ML estimates for possibly hypothetical materials:

Ge2InY in Immm by ML-DFT-r2SCAN => interband ε_2 at 0.5 eV 70
Ba3CaS4 in P4/mmm by ML-r2SCAN+rVV10 => density 3.9 g/cm3
AgCaScTe3 in P21/m by ML-DFT-r2SCAN => frequency of the highest phonon mode 241 cm⁻¹
Cl3La4NSe3 in P63mc by ML-DFT-r2SCAN => vibrational contribution to the free energy at 100 K 23 meV per atom
Ga9N10Sc in P3m1, neutral nitrogen vacancy defect (Vac_{N}) by ML-DFT-r2SCAN => change in net magnetic moment per vacancy 0.99 μ_B
CrO7SbY3 in P63 by an ML model of an independent-particle absorption spectrum (r2SCAN, shifted to HSE06's gap) => birefringence at 589 nm 0.17
Ca3Rh4Si12 in P63/mmc by ML-DFT-r2SCAN => K 132 GPa
In2Rh3Ti in P4/mmm by ML-DFT-r2SCAN => reflectance at a wavelength of 450 nm 49 %
O7RaRb2U2 in I4/mmm by ML-r2SCAN+U shifted to the HSE06 gap => n (E ∥ c, λ = 589 nm) 2.0
NiCo3Ti3S5 in R3 by ML-DFT-r2SCAN => magnitude of the spin polarization at the Fermi level 40 %
BeCuSe3Sn in Cm by ML-DFT-r2SCAN => vibrational contribution to the free energy at 298 K -24 meV per atom
Sn3Y2Zn2 in Cmcm by ML-DFT-r2SCAN => interband ε_2 at 0.5 eV 62
Au3CuPd2Zr3 in P-62m by ML-DFT-r2SCAN => unscreened plasma energy (minimum over polarisation directions) 2.4 eV
Au5Pt6Zr in Cmmm by ML-DFT-r2SCAN => luminous transmittance of a 10 nm thick film 19 %
F7Ni3Tl in C2/m by ML-r2SCAN shifted to the HSE06 gap => direct-transition absorption onset at α = 1 × 10⁴ cm⁻¹ 5.2 eV
Mn2O7Tm2 in Fd-3m by ML-r2SCAN+U and HSE06 => RI 2.5